lithium nickel boride (Li₅NiB₂) [P3̄m1, No. 164] was studied in ML-GGA-PBEsol, where its bulk modulus K equals 34.5 GPa.
Within ML-r2SCAN+D4, Ta₂AsSe₁₀ [P2₁2₁2, No. 18] is found to have a bulk modulus K of 17.7 GPa.
intermetallic NbCuSn [Pnma, No. 62] was studied in ML-r²SCAN, where its bulk modulus K equals 146 GPa.
SnVO₅P [Pnnm, No. 58] was studied in ML-r2SCAN+U, where its bulk modulus K equals 80 GPa.